The (10-14) surface of BiIn31O48 (R3) was studied in ML-DFT-r2SCAN, where its adsorption energy of H by r2SCAN equals -1.05 eV.

ML hafnium diselenide in contact with iridium (111) was studied in ML-r²SCAN+rVV10, where its unrelaxed work of separation equals 1.15 J/m².

amorphous Ge81Sr19 oxide was studied in ML-DFT-r2SCAN (remark: a learned potential made the glass), where its formation energy equals -2.28 eV/atom.

a HfRh3 contact on Ga2AsSb (110) was studied in ML-DFT-r2SCAN, where its interface energy equals 0.30 J/m².

Within ML-r²SCAN+rVV10, Sc8Cd3WTe12 (P1) is found to have a bulk modulus of 54 GPa.

Within ML-r²SCAN+rVV10, monoclinic copper germanium sulfide (010) with a cubic tantalum carbide (100) overlayer (remark: this method failed a lab check) is found to have a work of separation of 1.21 J/m².

a-Al0.91Ta0.09O1.176N0.276 was studied in ML-DFT-r2SCAN (remark: a learned potential made the glass), where its static dielectric constant equals 10.0.

Within ML-r²SCAN+rVV10, a-Mg11Se89 (remark: a learned potential made the glass) is found to have a density of 4.14 g/cm³.

Within ML-r²SCAN+rVV10, a-Sn9As19Sb27Te45 (remark: a learned potential made the glass) is found to have a density of 5.83 g/cm³.

Within ML-DFT-r2SCAN, the (110) surface of Sc4Os3Pb (Im-3m) is found to have a work function of 4.03 eV.

Within ML-DFT-r2SCAN, YCo4Sn (F-43m) is found to have a formation energy of -0.07 eV/atom.

Within ML-r²SCAN, quasi-harmonic to first order, ErSc2Si2 (I4/mmm) is found to have a mean linear thermal expansion at 300 K by r2SCAN of 9.4 10⁻⁶/K.

Within ML-r²SCAN+rVV10, monolayer ZrNCl on Cd(10-10) is found to have a unrelaxed work of separation of 0.29 J/m².

a Sr0.5Pb0.5Ti0.75Ge0.25O3/potassium metaantimonate heterostructure on a (001) K0.5Na0.5TaO3 substrate was studied in an ML model of a dielectric-dependent hybrid + SOC (remark: this method failed a lab check), where its hole barrier from the first layer into the second equals 1.35 eV.

Within ML-DFT-r2SCAN, a BeCu contact on gallium nitride (0001) is found to have an interface energy of 0.20 J/m².

Within ML-DFT-HSE06, the point defect Rh_i in hexagonal tungsten bronze-type AlF3 (remark: further charges may be stable) is found to have a transition level above valence band (+1/0) of 6.16 eV.

Mg4In2SiAg2TeSe9 (P21/c) was studied in ML-DFT-r2SCAN, where its static dielectric constant equals 9.2.

Within ML-DFT-HSE06, C11H12ClN (P21) is found to have an estimated band gap of 4.39 eV.

Within ML-r²SCAN+rVV10, Cs2PbCl4 (I4/mmm) is found to have a hole mass of 0.34 m_e.

Within ML-r²SCAN+rVV10, the (101) surface of CaMgAl4Zn3Pt3 (Imma) is found to have a work function of 3.90 eV.

Within ML-DFT-HSE06, Sr6Ir5O16 (Pmn21) is found to have an estimated band gap of 0.14 eV.

Within ML-r²SCAN+rVV10, K3SbSe3 (P213) (remark: without LO-TO splitting) is found to have a highest zone-center phonon frequency of 221 cm-1.

Within ML-r²SCAN+rVV10 with HSE06 band edges, ML gallium(II) sulfide in contact with thallium (0001) (remark: this method failed a lab check) is found to have an electron barrier of 0.32 eV.

ordered KMg0.5Cd0.5Sb (P-4m2) was studied in ML-DFT-r2SCAN, where its electronic permittivity by r2SCAN equals 8.0.

Within ML-DFT-r2SCAN, amorphous Hf89Si6Zr5 oxide (remark: a learned potential made the glass) is found to have a static dielectric constant of 18.3.

Within ML-DFT-HSE06, BaAl7Cd2In14Sb23 (P-1) is found to have an estimated band gap of 0.77 eV.

Within ML-r²SCAN+rVV10, cubic aluminum arsenide (110) with a cubic potassium oxide (111) overlayer (remark: this method failed a lab check) is found to have a work of separation of 0.33 J/m².

Within ML-r²SCAN+rVV10 with HSE06 band edges, ML bismuth selenide in contact with niobium nitride (100) (remark: this method failed a lab check) is found to have an electron barrier of -0.86 eV.

a-Ta31As27S42 was studied in ML-r²SCAN+rVV10 (remark: a learned potential made the glass), where its density equals 7.18 g/cm³.

SrIF3 (P-6m2) was studied in ML-PBE0, where its electronic permittivity equals 2.74.

Within ML-r²SCAN+rVV10, Cr2O3 (Cmcm) (remark: without LO-TO splitting) is found to have a highest zone-center phonon frequency of 696 cm-1.

Within ML-DFT-HSE06, Si0.61Sr0.31Al0.08O1.18N0.31 glass (remark: a learned potential made the glass) is found to have an estimated gap with tail states of 4.40 eV.